Machine-learning estimates, not calculations

| crystal | space group | case | theory | result |
|---|---|---|---|---|
| diamond cubic Si | - | Ga replacing a Si atom paired with a Cl atom at an interstitial site | ML-predicted HSE06 | binding energy (positive if they attract) (Ga_Si(-1) + Cl_i(+1) → Ga_Si–Cl_i(0)) 0.76 eV |
| wurtzite GaN | - | nearest-neighbor pair of substitutional Lu on the Ga sublattice and Hf replacing a Ga atom | ML-estimated HSE06 | binding energy of the +1 complex 0.07 eV |
| C | Fd-3m | interstitial Cu next to interstitial Cu | ML-estimated HSE06 | binding energy of the complex formed via Cu_i(-1) + Cu_i(0) → Cu_i–Cu_i(-1) 1.54 eV |
| HfZrO4 | Pc | Al_Zr-Sc_Zr complex, an ordered alloy | ML-estimated HSE06 | charge-neutral pair binding energy 1.18 eV |
| alpha-Al2O3 | R-3c | Cu_i-N_i pair | ML-predicted HSE06 | binding energy in the neutral charge state 5.12 eV |
| β-Si3N4 | - | one O atom in place of a host N atom in the first coordination shell of Sr at a site normally held by Si | ML-estimated HSE06 | neutral binding energy 5 eV |
| periclase (MgO) | - | nearest-neighbour configuration of Be occupying one Mg site and the Zn-on-Mg substitution | estimated HSE06 | fixed-charge binding energy (q = 0) 0.25 eV |
| monoclinic Ga2O3 | - | B on Ga's site next to Y on Ga's site | ML-HSE06 | pair binding energy (B_Ga(0) + Y_Ga(0) → B_Ga–Y_Ga(0)) 0.37 eV |
| germanium | - | substitutional Zn on the Ge site paired with the Zn_Ge substitutional defect at nearest-neighbour distance | surrogate HSE06 | binding energy (positive if they attract) (Zn_Ge(-2) + Zn_Ge(-2) + h⁺ → Zn_Ge–Zn_Ge(-3)) -0.75 eV |
| quartz (SiO2) | P3221 | Nb on Si's site next to interstitial Na | surrogate HSE06 | binding energy (positive if they attract) (Fermi level at the conduction band's bottom) 0.47 eV |
| bixbyite Y2O3 | - | C_O substitution paired with an Y vacancy | ML-predicted HSE06 | defect-pair binding energy for C_O(0) + v_Y(-3) → C_O–v_Y(-3) 0.9 eV |
| wurtzite ZnO | P63mc | F at an interstitial site with an interstitial Mn atom as its nearest neighbour | surrogate HSE06 | binding energy of the complex formed via F_i(-1) + Mn_i(+1) → F_i–Mn_i(0) 0.96 eV |
| monoclinic HfO2 | - | As_Hf-Sr_Hf pair | estimated HSE06 | energy lowering upon pairing, As_Hf(-1) + Sr_Hf(-2) → As_Hf–Sr_Hf(-3) 0.01 eV |
| rutile SnO2 | - | As_Sn-Ta_Sn pair | estimated HSE06 | binding energy of the complex formed via As_Sn(+1) + Ta_Sn(+1) → As_Sn–Ta_Sn(+2) -0.2 eV |
| 4H-SiC | P63mc | 1NN complex of P at a site normally held by C with Cr substituting for C | estimated HSE06 | binding energy (attraction positive) for Cr_C(+1) + P_C(+1) → Cr_C–P_C(+2) -0.28 eV |
| c-In2O3 | - | single Ag atom replacing In and a single F interstitial side by side | surrogate HSE06 | reaction energy gain for Ag_In(+1) + F_i(0) → Ag_In–F_i(+1) 0.41 eV |
| 2H-WSe2 | - | Ge at a W site next to a P_Se substitution | ML-HSE06 | binding energy (positive if they attract) (Ge_W(-1) + P_Se(-1) → Ge_W–P_Se(-2)) -0.43 eV |
| baddeleyite (ZrO2) | - | vacant Zr site paired with C at a site normally held by O at nearest-neighbour distance | ML-predicted HSE06 | binding energy (positive if they attract) (between neutral defects) 9.08 eV |
| InGaZnO4 | P2/m | aluminum in place of one gallium atom next to a Mn_i interstitial, an ordered alloy | surrogate HSE06 | neutral binding energy 0.04 eV |
| zinc-blende GaSb | - | F_Sb-I_Sb pair | ML-HSE06 | binding energy (positive if they attract) (F_Sb(0) + I_Sb(0) → F_Sb–I_Sb(0)) 1.27 eV |
| wurtzite BeO | - | Co_i-H_i complex | ML-HSE06 | fixed-charge binding energy for Co_i(-1) + H_i(-1) → Co_i–H_i(-2) 0.14 eV |
| wurtzite AlN | P63mc | Mg on the Al sublattice adjacent to one Li atom in an interstitial position | ML-HSE06 | binding energy at E_F = mid-gap 0.81 eV |
| cubic BN | - | complex of a C atom occupying a N site and P at a B site | surrogate HSE06 | binding energy, neutral complex from neutral partners 4.91 eV |
| CuAu-I ordered InGaAs2 | P-4m2 | complex of substitutional Ta on the In sublattice and a H_i interstitial, an ordered alloy | ML-HSE06 | binding energy (positive if they attract) (Ta_In(+1) + H_i(+1) → Ta_In–H_i(+2)) -0.17 eV |